Learned estimates of DFT results.

ML-r²SCAN+rVV10 predicts that Mo<sub>2</sub>Se<sub>2</sub>S [R-3m, no. 166] has a hydrostatic bulk modulus of 44 GPa.

ML-r²SCAN gives CaYGeP3Rh4 [P-3m1] an interband ε2 (1.5 eV) of 17.3.

ML-r²SCAN predicts that Ta<sub>7</sub>IrGa<sub>2</sub> [P2/m, no. 10] has a permittivity at 633 nm (ε1) of 2.1.

ML-r²SCAN+rVV10 gives Na2HgSiSe4 [I-42m] a hole mass (in the ab plane) of 0.94 m_e.

ML-r²SCAN+rVV10 predicts that Al<sub>3</sub>C<sub>3</sub>N<sub>2</sub>Cl [P-62m, no. 189] has an estimated least direct gap with spin-orbit coupling of 1.62 eV.

ML-r²SCAN predicts that Sr<sub>2</sub>Ti<sub>4</sub>Ga<sub>5</sub>Ir<sub>4</sub>Rh<sub>5</sub> [Cm, no. 8] has an interband ε2 (0.5 eV) of 44.2.

ML-r²SCAN gives ordered CaPd<sub>2</sub>Sn<sub>0.5</sub>Ge<sub>1.5</sub> [P-4m2, no. 115] a unscreened plasma energy of free electrons of 5.14 eV.

ML-r²SCAN+rVV10 gives RbSH [I4/m, no. 87] an electron mass (in the ab plane) of 0.49 m_e.